crystal, method, remark, ideal work of separation [J m-2]
Re(0001) coating on scheelite-type BaWO4(101), ML-r2SCAN+rVV10, this method failed a lab check, 0.61
Pt(001) coating on MnP-type NiSi(210), ML-r2SCAN+rVV10, this method failed a lab check, 4.45
Co(0001) coating on molybdenum disilicide-type MoSi2(110), ML-r2SCAN+rVV10, this method failed a lab check, 4.26
Rh(111) on RuB2(110) (ruthenium diboride structure), ML-r2SCAN+rVV10, this method failed a lab check, 4.66
Co(0001) on Pd2Si(10−11) (Fe2P structure), ML-r2SCAN+rVV10, this method failed a lab check, 3.10
Cr(110) coating on fluorite-type CeO2(110), ML-r2SCAN+rVV10, this method failed a lab check, 2.49
TiAl(101) coating on HfO2(100) (polar orthorhombic hafnia type), ML-r2SCAN+rVV10, this method failed a lab check, 1.99
CuPd(110) coating on spinel-type MgAl2O4(001), ML-r2SCAN+rVV10, this method failed a lab check, 0.95
TiN(001) on OsO2(101) (rutile structure), ML-r2SCAN+rVV10, this method failed a lab check, 2.65
Cu3Au(111) coating on anti-rutile-type Ti2N(101), ML-r2SCAN+rVV10, this method failed a lab check, 2.83
RuAl(110) coating on TaN(001) (rock salt type), ML-r2SCAN+rVV10, this method failed a lab check, 3.48
V(110) coating on anti-CdI2-type Ta2C(0001), ML-r2SCAN+rVV10, this method failed a lab check, 5.54